Rough figures, taken from calculations and perturbed at random.

Property: upper-bound migration barrier for 3D percolation; system: La migration by the interstitial mechanism in ZrO2 (P21/c, monoclinic, charge +3); approximate r2SCAN value: about 2.4 eV.
When Zn interstitial migration in 4H-silicon carbide (neutral charge state) is treated with approximate r2SCAN, the upper-bound migration barrier for 3D percolation is 1.14 eV.
Question: For B interstitial migration in rhombohedral yttrium oxyfluoride (3+ charge state) (remark: In r2SCAN a form with the displaced host atom further from the guest, or the host further rearranged, lies up to 0.2 eV below the lowest compact form; In r2SCAN the search met a form with two or more host atoms on other elements' sites, 1.2 eV under the path's top), what is the upper-bound migration barrier for 3D percolation in approximate r2SCAN? Answer: about 3.71 eV.
In the case of Ag interstitial migration in rutile titanium dioxide (2+ charge state, unpaired electrons: 1) (remark: The test that the top is a first-order saddle didn't settle), the upper-bound migration barrier for 3D percolation from approximate r2SCAN is 1.1 eV.
In the case of He migration by the interstitial mechanism in HfO2 (P21/c, monoclinic, charge 0), the upper-bound migration barrier for 3D percolation from approximate r2SCAN is about 2.90 eV.
For Mn migration by the interstitial mechanism in Ga2O3 (C2/m, β-phase, charge +3, unpaired electrons: 4), approximate r2SCAN gives the upper-bound migration barrier for 3D percolation as 1.43 eV.
The approximate r2SCAN number for the upper-bound migration barrier for 3D percolation of vanadium interstitial migration in rhombohedral lanthanum aluminate (2+ charge state, unpaired electrons: 3) is 0.9 eV.
Here the upper-bound migration barrier for 3D percolation for Co interstitial migration in wurtzite gallium nitride (1+ charge state, unpaired electrons: 2) is given by approximate r2SCAN as about 2.1 eV.
Q: What is the approximate r2SCAN upper-bound migration barrier for 3D percolation for Ta interstitial migration in rutile tin dioxide (3+ charge state) (remark: At the lowest form or the saddle a carrier is only weakly bound, and spreads over much of the supercell)? A: about 2.37 eV.
The upper-bound migration barrier for 3D percolation obtained with approximate r2SCAN for Pt interstitial migration in orthorhombic yttrium fluoride (neutral charge state) is about 1.99 eV.
Within approximate r2SCAN, the upper-bound migration barrier for 3D percolation for Si interstitial migration in rhombohedral yttrium oxyfluoride (4+ charge state) (remark: In r2SCAN a form with the displaced host atom further from the guest, or the host further rearranged, lies up to 0.3 eV below the lowest compact form; In r2SCAN the search met a form with two or more host atoms on other elements' sites, 2.6 eV under the path's top; The r2SCAN search in 96 sites also met a path whose top is at only about 1.6 eV; The lowest form's or the saddle's largest moves, in the smaller cell and then in HSE06, add up to over 0.8 Å, so HSE06's value is less sure) comes to 4.66 eV.
Approximate r2SCAN predicts the upper-bound migration barrier for 3D percolation for O interstitial migration in WC-type tantalum nitride (remark: In r2SCAN a form with the displaced host atom further from the guest, or the host further rearranged, lies up to 2.0 eV below the lowest compact form) to be 4.67 eV.
According to approximate r2SCAN, the upper bound on the migration barrier in the (0 1 0) plane for K interstitial migration in ordered ferroelectric Hf$_{0.5}$Zr$_{0.5}$O$_2$ (1+ charge state) equals about 1.5 eV.
Approximate r2SCAN predicts the upper bound on the migration barrier in the (0 0 1) plane for N migration by the vacancy mechanism in Al2O3 (C2/m, θ-phase, on O's site, paired with a vacancy of O, charge -1) (remark: At the highest saddle the closed shell isn't the lowest electronic state) to be about 5.2 eV.
The upper-bound migration barrier for 3D percolation for F interstitial migration in α-quartz germanium dioxide (1- charge state), according to approximate r2SCAN, is 0.4 eV.
The upper-bound migration barrier for 3D percolation for vacancy-assisted diffusion of substitutional S on As sites in ordered zinc-blende In$_{0.5}$Ga$_{0.5}$As (2+ charge state) (remark: The search reached its limit of time before it had tried every likely hop, so a lower path is likelier than usual; The guest and the vacancy have formal charges of one sign, so they may repel, and be kept together only by the definition), according to approximate r2SCAN, is about 2.16 eV.
